Surrogate-model predictions

{"compound": "PrHg(110)/SrN2O6(110) junction", "method": "ML-predicted r2SCAN+rVV10", "remark": "this method failed a lab check: work of separation", "work of separation (WoS) [J m⁻²]": 1.86}
{"compound": "Pm-3m TiTc(110) on Fd-3m La2Zr2O7(110)", "method": "ML-predicted r2SCAN+rVV10", "remark": "this method failed a lab check: work of separation", "work of separation (WoS) [J m⁻²]": 1.32}
{"compound": "Cu(111)/Nb3Pt(110) junction", "method": "ML-predicted r2SCAN+rVV10", "work of separation (WoS) [J m⁻²]": 3.63}
{"compound": "P4/mbm Mo3B2(110) on P63/mmc Os(10-11)", "method": "ML-predicted r2SCAN+rVV10", "work of separation (WoS) [J m⁻²]": 6.68}